Output of a DFT surrogate for materials that may not exist:

ML-DFT-r2SCAN gives Ru₂FeY (space group No. 225) a resistivity times mean free path of 10.9 ×10⁻¹⁶ Ω m².
ML-DFT-r2SCAN predicts that Ti₄Sm₃TbSe₄O₁₀ (space group No. 139) (evaluated at temperature T = 300 K) has a lattice thermal diffusivity of 1.84 mm²/s.
ML-r2SCAN with HSE06 band edges predicts that I on Se's site in BiRhSe (space group P213) (in the growth that favours it most) (remark: further charges may be stable) has a formation energy with Fermi level at valence band top (charge -1) of 3.00 eV.
ML-DFT-r2SCAN predicts that CoMoNbSr (space group No. 216) has a colour CIELAB (L*) of 80.5.
ML-DFT-r2SCAN gives ZnNaRbO₂ (space group No. 15) (evaluated at temperature T = 300 K) a median lifetime (heat carriers) of 2.33 ps.
ML-DFT-r2SCAN gives Au₄Pt₃CoBa₁₆ (space group No. 139) an absorption of a small sphere in water (700 to 1350 nm) of 7.80 μm²/μm³.
ML-DFT-r2SCAN gives Al₃CuGd (space group No. 107) a largest spin moment within a sphere of 7.16 μB.
ML-DFT-r2SCAN gives CrZnO₄ (space group No. 12) a gap slope with pressure of -28 meV/GPa.
ML-r2SCAN+rVV10 gives amorphous Al₆₁Si₃₉ (at.%, ρ = 1.543 g/cm³) (remark: a learned potential made the glass) a mean bond length of 2.420 Å.
ML-r2SCAN+U gives AgPdEu (space group No. 62) a mean field temperature of 44 K.
ML-r2SCAN shifted to the HSE06 gap predicts that Ag2PdF6 (space group P321) has a direct absorption at 589 nm of 1.3 per μm.
ML-DFT-r2SCAN predicts that Co₂SnHf₄ (space group No. 63) has a unscreened plasma energy of free electrons of 2.48 eV.